Machine-learning estimates, not calculations

1. AlB2-type ThNi2(10-10)/hexagonal Hf5Al3N(10-11) interface: estimated r²SCAN+rVV10 interfacial work of separation 4.7 J/m^2